Approximate values: calculated results with some random noise added.

Approximate r2SCAN meta-GGA (3-/4-) defect level above the top of the valence band for a vacancy of O next to a vacancy of O in hexagonal La2O3 (P-3m1): about 4.79 eV.
Next is the As2Se3(010)/Rb2TeCl6(110) interface, where approximate r2SCAN+rVV10 with HSE06 band edges puts the barrier height for holes going from As2Se3 to Rb2TeCl6 at about 2.2 eV.
Turning to As in place of Ge or Si at the interface of Si on Si0.75Ge0.25(001) (1.66×10¹⁴ per cm²) (remark: the alloy is an ordered stand-in), the approximate HSE06 hybrid DFT dopant energy at the interface relative to that in bulk Si0.75Ge0.25 amounts to 0.10 eV.
For vacancy-assisted diffusion of substitutional C on O sites in zircon-type HfSiO4 (I4_1/amd, No. 141, neutral charge state) (remark: In r2SCAN a form with the empty site further from the guest, or the host further rearranged, lies up to 0.8 eV below the lowest compact form), the migration energy along [1 0 0] expected from approximate r2SCAN meta-GGA is about 2.08 eV.
For the band offset shift (Si0.5Ge0.5 − Si) of the O interstitial at the interface between Si0.5Ge0.5 and the Si(001) substrate (0.84·10¹⁴ at./cm²) (remark: the alloy is an ordered stand-in), approximate r2SCAN meta-GGA yields 0.0 eV.
With exchange and correlation described by approximate r2SCAN meta-GGA, the E(impurity in Si0.75Ge0.25) − E(impurity in Si) for an interfacial Se_Ge or Se_Si defect in the Si0.75Ge0.25/Si(110) heterostructure (1.19·10¹⁴ at./cm²) (remark: the alloy is an ordered stand-in) is about -0.19 eV.
